Values estimated by a neural network (not simulated directly):

When tetragonal Ca3La3Ni8Bi2Pt8 (P4/nbm, No. 125) is calculated with ML-r²SCAN, the permittivity at 633 nm (ε2) is 19.7.